Formula  Theory  Remark  Mass density ρm [g cm⁻³]
glassy Fe48Co32B20  ML-r²SCAN  a learned potential made the glass  7.74